Estimates, from a fitted model

# ML-estimated lattice constant a [Angstrom]; ML-estimated formation enthalpy [eV atom⁻¹]; ML-estimated polycrystalline shear modulus [gigapascals]; ML-estimated bulk modulus [GPa]; ML-estimated volume per atom [Å³]
Fm-3m Rb2GeH6: 9.02, -0.16, 8.6, 12.5, 16.20
P4132 Sn3Pt2N: 6.93, -0.31, 43.7, 140, 18.40
R-3m Zn4Re2MgO12: 6.42, -1.83, 36.6, 83, 12.67
Fd-3m Zr4Pd2Se: 12.17, -0.85, 36.6, 127, 19.39
Fd-3m Li2Ti3CuO8: 8.60, -2.78, 64, 135, 10.17
P3 Rb2MoF6: 6.71, -2.91, 12.7, 22.8, 17.18
I4/mmm Na2Co2NiSe2O2: 3.744, -1.03, 25.5, 52, 15.66
P321 NaFeCrF6: 8.01, -2.84, 26.7, 62, 12.52
Im-3m Ru0.95Hf0.05: 4.805, -0.04, 165, 308, 13.99
I4/mmm YbIr2O2: 4.075, -1.50, 74, 219, 12.92
Fd-3m Zr0.6Ti0.4Zn2: 7.53, -0.36, 61, 108, 16.18
I4/mmm CaRu2As2: 4.200, -0.67, 53, 82, 17.83
Pm-3m Au0.15Cu0.15Te0.644S0.056: 5.364, -0.08, 21.4, 44.5, 26.1
I4/mcm Rb3CaCl5: 9.16, -2.46, 9.0, 17.8, 33.4
P4/n BaBH4BrO4: 7.90, -1.89, 18.6, 34.8, 12.20